A fitted model's guesses (not simulated directly)

Calculations on glassy (HfO$_{2}$)$_{0.548}$(Al$_{2}$O$_{3}$)$_{0.19}$(SiO$_{2}$)$_{0.214}$(TiO$_{2}$)$_{0.048}$ with ML-r2SCAN+rVV10 (remark: a learned potential made the glass) yield a formation energy of -3.41 eV/atom.
Calculations on the (114) surface of Zr6SnSi2 (Immm) with ML-DFT (r2SCAN) yield a surface energy of 1.88 J/m2.